Compound & Symmetry & Method & Hole mass [m_e] \\
\hline
Ca2MgCl6 & C2/m & ML-r²SCAN+rVV10 & 2.06 \\
SiZnFeAs2O10 & Pbca & ML-r²SCAN+U & 10.4 \\